1. P63/mmc Zn(0001) on Fm-3m CaF2(111): ML-r2SCAN+rVV10 with HSE06 band edges (remark: this method failed a lab check) Schottky barrier Φ_n 3.42 eV